Machine-learning estimates, not calculations

At the estimated DFT-HSE06 level, a pair made of interstitial O and interstitial Na in α-quartz SiO2 shows a complex binding energy (positive = bound) for Na_i^{+} + O_i^{0} ⇌ (Na_i-O_i)^{+} of 0.22 eV. At the ML-predicted DFT-HSE06 level, a pair made of interstitial Be and N substituting for O in β-Ga2O3 (C2/m, no. 12) (remark: shallow levels aren't counted) shows a (3+/+) level relative to the valence band maximum of 0.94 eV. At the ML-DFT-HSE06 level, C on Ge's site next to interstitial Fe in α-quartz GeO2 (P3121) shows a complex binding energy (positive = bound) for C_Ge^{0} + Fe_i^{0} ⇌ (C_Ge-Fe_i)^{0} of 0.76 eV. At the ML-predicted DFT-HSE06 level, V_O-mediated P_O diffusion in hexagonal La2O3 (P-3m1, no. 164) (-1 charge state) shows a migration barrier of 2.68 eV. According to ML-predicted DFT-HSE06, a pair made of Li substituting for Ga and Br substituting for As in GaAs has a complex binding energy (positive = bound) for Br_As^{2+} + Li_Ga^{2-} ⇌ (Br_As-Li_Ga)^{0} of 1.83 eV. According to ML-predicted DFT-HSE06, a pair made of Ti substituting for Y and Mg substituting for Y in C-type Y2O3 (remark: shallow levels aren't counted) has a (0/−) level's depth below the conduction band minimum of 1.59 eV. At the surrogate DFT-HSE06 level, a pair made of interstitial C and Hf substituting for Ti in rutile TiO2 (P4_2/mnm, no. 136) shows a complex binding energy (positive = bound) for neutral defects of 0.09 eV. At the ML-predicted DFT-HSE06 level, a pair made of P substituting for Al and Hf substituting for Al in AlN (remark: shallow levels aren't counted) shows a (2−/3−) level relative to the valence band maximum of 5.34 eV. At the surrogate DFT-r2SCAN level, V_Rh-mediated O_Rh diffusion in Rh shows a migration barrier of 1.1 eV. According to surrogate DFT-r2SCAN, W diffusing interstitially in orthorhombic YF3 (Pnma, no. 62) (+4 charge state) has a migration barrier of 2.11 eV. At the ML-estimated DFT-HSE06 level, Fe diffusing interstitially in Si (+2 charge state) shows a migration barrier of 0.74 eV. According to surrogate DFT-HSE06, a pair made of a Zr vacancy and Re substituting for Zr in monoclinic ZrO2 has a complex binding energy (positive = bound) for Re_Zr^{3+} + V_Zr^{4-} ⇌ (Re_Zr-V_Zr)^{-} of 3.08 eV. According to ML-DFT-HSE06, a pair made of Ta substituting for Hf and Sn substituting for Hf in HfO2 (Pca2_1, no. 29) (remark: shallow levels aren't counted) has a (6−/7−) level relative to the valence band maximum of 5.95 eV. According to ML-predicted DFT-HSE06, a pair made of Si substituting for In and Fe substituting for In in bixbyite In2O3 (Ia-3, no. 206) has a complex binding energy (positive = bound) for Fermi level at the host's own trapped hole's level of 0.08 eV. At the ML-DFT-HSE06 level, a pair made of Ti substituting for B and Be substituting for B in hexagonal BN (remark: shallow levels aren't counted) shows a (−/2−) level relative to the valence band maximum of 5.39 eV. At the ML-DFT-HSE06 level, a pair made of interstitial H and a substitutional Ti dopant in diamond (C) shows a complex binding energy (positive = bound) for E_F = E_v + E_g/2 of 0.44 eV. According to ML-estimated DFT-HSE06, interstitial Be next to interstitial O in diamond-cubic Ge (Fd-3m) (remark: shallow levels aren't counted) has a (2+/0) level relative to the valence band maximum of 0.34 eV. At the ML-predicted DFT-r2SCAN level, Co diffusing interstitially in bixbyite Sc2O3 (Ia-3, no. 206) (+2 charge state) shows a migration barrier of 1.37 eV. According to ML-estimated DFT-HSE06, W on Zr's site next to interstitial vanadium (V, which isn't a vacancy) in ZrSiO4 (I41/amd) (remark: shallow levels aren't counted) has a (−/2−) level relative to the valence band maximum of 5.69 eV. According to ML-predicted DFT-HSE06, a pair made of Si on the N site and Se substituting for N in beta-Si3N4 has a complex binding energy (positive = bound) for p-type limit, E_F = E_v of -0.6 eV. According to ML-estimated DFT-HSE06, interstitial Co next to interstitial Cr in MgO (Fm-3m) has a complex binding energy (positive = bound) for Co_i^{2+} + Cr_i^{2+} ⇌ (Co_i-Cr_i)^{4+} of -1.21 eV. According to estimated DFT-HSE06, a pair made of Ti substituting for Zr and La substituting for Zr in ordered Hf0.5Zr0.5O2 (Pc, no. 7) (atomically ordered alloy) (remark: shallow levels aren't counted) has a (0/−) level relative to the valence band maximum of 0.85 eV. According to ML-predicted DFT-HSE06, a pair made of interstitial C and In substituting for Ga in GaP has a complex binding energy (positive = bound) for neutral defects of 0.18 eV. At the ML-estimated DFT-HSE06 level, a pair made of interstitial Mn and interstitial Cr in GaN (remark: shallow levels aren't counted) shows a (2+/+) level's depth below the conduction band minimum of 1.45 eV. At the ML-estimated DFT-HSE06 level, Si on As's site next to interstitial F in cubic BAs (F-43m) (remark: shallow levels aren't counted) shows a (0/2−) level relative to the valence band maximum of 1.25 eV. At the ML-estimated DFT-HSE06 level, a pair made of Ta substituting for Cu and As substituting for Cu in Cu2O (Pn-3m, no. 224) shows a complex binding energy (positive = bound) for As_Cu^{0} + Ta_Cu^{+} ⇌ (As_Cu-Ta_Cu)^{+} of 0.52 eV. According to ML-estimated DFT-HSE06, B on W's site next to interstitial Cu in 2H-WSe2 (P63/mmc) (remark: shallow levels aren't counted) has a (−/2−) level relative to the valence band maximum of 0.71 eV. According to ML-predicted DFT-HSE06, C on Si's site next to Ti on C's site in 4H-SiC (P63mc) has a complex binding energy (positive = bound) for C_Si^{0} + Ti_C^{+} ⇌ (C_Si-Ti_C)^{+} of 2.14 eV. According to ML-predicted DFT-HSE06, Zr on Hf's site next to Zr on Si's site in HfSiO4 (I41/amd) has a complex binding energy (positive = bound) for n-type limit, E_F = E_c of 0.05 eV. At the estimated DFT-HSE06 level, a pair made of Ta substituting for W and Sc substituting for W in 2H-WS2 (P6_3/mmc, no. 194) shows a complex binding energy (positive = bound) for neutral defects of -0.17 eV. According to surrogate DFT-r2SCAN, Mg migration by the interstitial mechanism in Al2O3 (C2/m) (θ-phase, charge 0) has a migration barrier of 0.59 eV. At the ML-predicted DFT-HSE06 level, a pair made of Sn substituting for Zn and Cd substituting for Zn in ZnO shows a complex binding energy (positive = bound) for Cd_Zn^{0} + Sn_Zn^{2+} ⇌ (Cd_Zn-Sn_Zn)^{2+} of 0.12 eV.